Estimated by a model fitted to DFT

Q: What does ML-estimated r2SCAN+rVV10 give for the Hf(0001)–V-terminated V3Si(001) (A15 structure) interface (remark: this method has passed no lab check, and failed one on pairs that react)?
A: The W_sep is 3.94 J m-2.

Q: What does ML-estimated r2SCAN+rVV10 give for Fm-3m Au(111) on Pnma SrCaGe(100) (remark: this method failed a lab check: work of separation)?
A: The W_sep is 1.75 J m-2.

Q: What does ML-estimated r2SCAN+rVV10 give for P63/mmc Co(10-11) on Cmc21 Ge2ON2(010) (remark: this method failed a lab check: work of separation)?
A: The W_sep is 2.62 J m-2.

Q: What does ML-estimated r2SCAN+rVV10 give for the Sn(100)–BaF2(110) (fluorite structure) interface (remark: this method failed a lab check: a work of adhesion's change between two substrates)?
A: The W_sep is 0.33 J m-2.

Task: estimate the ML-estimated r2SCAN+rVV10 result for Cmce Ga(111)/P6/mmm HfB2(11-20).
Answer: W_sep 3.01 J m-2

Q: What does ML-estimated r2SCAN+rVV10 give for Cmcm ZrGe2(010) on C2/m Ni3Sn4(001)?
A: The W_sep is 2.26 J m-2.

Task: estimate the ML-estimated r2SCAN+rVV10 result for I-4 Ti3Ge(101)/P63/mmc Ti2GaN(0001).
Answer: W_sep 4.06 J m-2

Q: What does ML-estimated r2SCAN+rVV10 give for P-6m2 ZrTe(11-20)/P63/mmc Er(10-10)?
A: The W_sep is 2.01 J m-2.

Task: estimate the ML-estimated r2SCAN+rVV10 result for the Hf(0001)–ZrN(001) (rock salt structure) interface (remark: this method has passed no lab check, and failed one on pairs that react).
Answer: W_sep 2.93 J m-2

Q: What does ML-estimated r2SCAN+rVV10 give for Fm-3m Rh(100) on Cmcm YSi(111)?
A: The W_sep is 4.19 J m-2.

Q: What does ML-estimated r2SCAN+rVV10 give for Pm-3m TbZn(100)/P6/mmm NbAu2(11-20)?
A: The W_sep is 3.54 J m-2.

Q: What does ML-estimated r2SCAN+rVV10 give for Fm-3m Cu(110) on P4/nmm SrHBr(001) (remark: this method failed a lab check: work of separation)?
A: The W_sep is 0.41 J m-2.

Task: estimate the ML-estimated r2SCAN+rVV10 result for I-4 Cu2ZnSnSe4(100)/C2/c BiVO4(010).
Answer: W_sep 0.33 J m-2

Task: estimate the ML-estimated r2SCAN+rVV10 result for F-43m InAs(110) on R-3m CuCrO2(01-12).
Answer: W_sep 1.02 J m-2

Q: What does ML-estimated r2SCAN+rVV10 give for P63/mcm Ta5N6(0001)/Fm-3m Co(100)?
A: The W_sep is 2.78 J m-2.

Q: What does ML-estimated r2SCAN+rVV10 give for Fm-3m Pd(100)/P63/mcm Hf5Ge3(10-11)?
A: The W_sep is 4.71 J m-2.